A fitted model's guesses for real and hypothetical materials (not calculations).

| compound | method | remark | ideal work of separation [J/m²] |
|---|---|---|---|
| cubic LaRu2 (100)/orthorhombic NiGe (001) junction | ML-r2SCAN+rVV10 | this method failed a lab check | 3.37 |
| monoclinic Pt5Se4 (001)/zinc-blende AlSb (110) junction | ML-r2SCAN+rVV10 | this method failed a lab check | 1.02 |
| orthorhombic GeSe (001)/cubic Mg2Sn (110) junction, coincidence cell 2 | ML-r2SCAN+rVV10 | this method failed a lab check | 0.66 |
| orthorhombic ZrGe2 (021)/cubic ZrRu (111) junction, coincidence cell 3 | ML-r2SCAN+rVV10 | this method failed a lab check | 3.80 |
| rhombohedral Bi (01-12)/tetragonal LuPO4 (100) junction | ML-r2SCAN+rVV10 | this method failed a lab check | 0.40 |
| Pnma HfSi(001) on I4/mcm Ta2Si(112) | ML-r2SCAN+rVV10 | this method failed a lab check | 3.76 |
| hexagonal perovskite Ba5Ta4O15 (0001)/CrSb2 (10-1) [C2/m] junction | ML-r2SCAN+rVV10 | this method failed a lab check | 0.38 |
| cubic NiAl (110)/monoclinic Y2SiO5 (10-1) junction | ML-r2SCAN+rVV10 | this method failed a lab check | 1.02 |
| P63/mmc Ta2AlC(0001) on I41/a ZrGeO4(001) | ML-r2SCAN+rVV10 | this method failed a lab check | 3.05 |
| hexagonal Cr2AlC (10-10)/cubic TiNiSn (110) junction | ML-r2SCAN+rVV10 | this method failed a lab check | 2.44 |
| Fm-3m MgO(100) on I4mm BaSrTi2O6(110) [perovskite (100)] | ML-r2SCAN+rVV10 | this method failed a lab check | 1.98 |
| bcc Cs (100)/cubic Si (111) junction, coincidence cell 2 | ML-r2SCAN+rVV10 | this method failed a lab check | 1.25 |
| I4/mmm TiGa3(001) on C2/c Ta2O5(111) | ML-r2SCAN+rVV10 | this method failed a lab check | 1.41 |
| I4/mcm Fe2B(001) on Fm-3m ScAs(100) | ML-r2SCAN+rVV10 | this method failed a lab check | 2.50 |
| Pm-3m K3OI(100) on Immm RbO(011), fit 2 | ML-r2SCAN+rVV10 | this method failed a lab check | 0.44 |
| I4/mmm TaNi2(001) on Im-3m Cr(100) | ML-r2SCAN+rVV10 | this method failed a lab check | 4.24 |